1. CdZnTe2(001)/V5Si3 interface: ML-r2SCAN with HSE06 band edges (remark: this method failed a lab check) barrier height ΦBn 0.8 eV
2. K3EuSi2O7 in P63/mmc: ML-DFT-HSE06 estimated band gap 3.4 eV
3. Sc6WS12 in P1: ML-DFT-HSE06 estimated band gap 1.2 eV
4. Ho2TiRh4P4 in Pm: ML-DFT-HSE06 (remark: 4f levels left out) estimated band gap 0.0 eV
5. Sc3Hf2Zn3 in Immm: ML-DFT-r2SCAN intraband plasma frequency 3.1 eV
6. SnVTaO6 in Pc: ML-r2SCAN+U effective mass of holes 12 m_0
7. Cd2AuAlS4(010) surface in Fmm2: ML-DFT-r2SCAN surface formation energy 0.4 J m⁻²
8. ordered Sr0.5Ca0.5O in Pnma: ML-DFT-r2SCAN ion-clamped dielectric constant (r²SCAN) 3.5
9. Mg6SeS5 in C2/m, F-for-Se substitution: ML-DFT-HSE06 (remark: further charges may be stable) (+/0) CTL above the VBM 3.5 eV
10. glassy Y2O3–HfO2–La2O3–SiO2 (33.6 mol% Y2O3, 36.5 mol% HfO2, 12.4 mol% La2O3, 17.5 mol% SiO2): ML-r2SCAN with HSE06's shift (remark: a learned potential made the glass; this method failed a lab check) estimated Tauc gap energy ET 5.6 eV
11. Ba2ZnN2 in I4/mmm, Au-for-Zn substitution: ML-r2SCAN with HSE06 band edges (remark: further charges may be stable) (0/-) CTL above the VBM 0.8 eV
12. Li6PuZr2N6 in P-31m, neutral N monovacancy, N-rich conditions: ML-DFT-r2SCAN E_f 3.5 eV